formula, theory, remark, work of separation [J/m²]
Fe(110) on Si3N4(0001) (α-silicon nitride structure), ML-r²SCAN+rVV10, this method failed a lab check, 2.85
Ir(111) on SiC(110) (zinc blende structure), ML-r²SCAN+rVV10, this method failed a lab check, 4.02
Pd(111)/rutile-structured MgF2(101) interface, ML-r²SCAN+rVV10, this method failed a lab check, 0.59
Ir(111)/rock salt-structured ZrN(110) interface, ML-r²SCAN+rVV10, this method failed a lab check, 4.14
Hf(0001) on B-ended AlB2(0001) (aluminium diboride structure), ML-r²SCAN+rVV10, this method failed a lab check, 5.55
Pt3Sn(111)/calcium hexaboride-structured YB6(111) interface, ML-r²SCAN+rVV10, this method failed a lab check, 2.40
Re(0001)/rutile-structured OsO2(101) interface, ML-r²SCAN+rVV10, this method failed a lab check, 3.39
Ni(001)/cubic perovskite-structured SrVO3(110) interface, ML-r²SCAN+rVV10, this method failed a lab check, 1.77